Compound	Space group	System	Theory	Remark	Result
crystalline Os$_3$Au/a-Al$_2$O$_3$ interface	-	-	ML-r2SCAN	a learned potential made the glass	unrelaxed work of separation 1.20 J m⁻²
NiSc$_2$N	Cmcm, no. 63	-	ML-r2SCAN	-	predicted band gap E$_g$ 0.00 eV
quartz-structured SiO$_2$(0001)–TiAl(101) interface	-	-	ML-r2SCAN+rVV10	this method failed a lab check	interfacial work of separation 0.23 J m⁻²
LaKS$_2$	R$\bar{3}$m, no. 166	at a temperature of 300 K	ML-r2SCAN+rVV10	-	lattice thermal conductivity without isotope scattering 4.1 W m-1 K-1
CoSn/a-HfO$_2$ interface	-	-	ML-r2SCAN	a learned potential made the glass; this method failed a lab check	WF_eff 4.35 eV
InSr$_2$LiSi$_2$	Ibam, no. 72	-	ML-PBEsol	-	modulus of rigidity (G) 29.4 GPa
CrTl$_2$F$_6$	Fm$\bar{3}$m, no. 225	-	ML-r2SCAN+U and HSE06	-	high-frequency dielectric constant 2.80
Cd$_3$SeS$_2$	Fdd2, no. 43	-	ML-r2SCAN+rVV10	-	m$_e$* 0.138 m0
Li$_2$SnO$_6$H$_6$	P2$_1$/c, no. 14	-	ML-r2SCAN	-	m$_e$* 0.51 m0
(MgO)$_{0.726}$(Al$_2$O$_3$)$_{0.185}$(Bi$_2$O$_3$)$_{0.089}$ glass	-	-	ML-r2SCAN with HSE06's shift	a learned potential made the glass; this method failed a lab check	predicted Tauc bandgap E$_g$ 3.97 eV
Si$_{68}$C$_{17}$N$_7$H$_8$ glass (at.%, ρ = 2.580 g/cm³)	-	-	ML-r2SCAN+rVV10	a learned potential made the glass	formation energy 0.09 eV per atom
Hf2ZrCu	P4/mmm	(113) surface	ML-PBEsol	-	E$_{surf}$ 2.00 J m⁻²